## monoclinic Gd2ZnZrO6 (P21/c)
ML-r2SCAN, with HSE06's ε∞ results
ε(0): 27.7

## tetragonal Ba4Sr2Nb3Fe3O18 (I4/m)
ML-r2SCAN+U and HSE06 results
ε(0): 67

## tetragonal CaO2 (I4/mmm)
ML-r2SCAN0 results
ε(0): 9.9

## rhombohedral Pb4BeS5 (R-3m)
ML-r2SCAN+rVV10 results
ε(0): 84

## BaTe2 (I4/mcm)
ML-r2SCAN and r2SCAN+rVV10 results
ε(0): 11.8

## SrNb2O6 (Pbcn)
ML-HSE06 hybrid DFT results
ε(0): 17.4

## rhombohedral ZnFeTi(AsO4)3 (R3c)
ML-r2SCAN+U and HSE06 results
ε(0): 13.1

## monoclinic Sm2Ge2O7 (C2/m)
ML-r2SCAN meta-GGA results
ε(0): 10.5

## TeSe3O (P1)
ML-r2SCAN and r2SCAN+rVV10 results
ε(0): 19.7

## GePdPb3Br6F6 (P-1)
ML-r2SCAN and HSE06 results
ε(0): 19.7

## LiMnMo4O12 (C2/c)
ML-r2SCAN+U and HSE06 results
ε(0): 13.3

## monoclinic Ga7BSe20 (Cm)
ML-r2SCAN meta-GGA results
ε(0): 15.1

## triclinic Na3Li3Ge2B2O10 (P1)
ML-r2SCAN meta-GGA results
ε(0): 6.54

## orthorhombic Ba2GaTaN4 (Pmn21)
ML-r2SCAN meta-GGA results
ε(0): 15.1

## CsZr2Sc4Ga2N9 (C2)
ML-r2SCAN meta-GGA results
ε(0): 24.6

## tetragonal ThIn2Cu2Te6 (I4mm)
ML-r2SCAN and r2SCAN+rVV10 results
ε(0): 17.1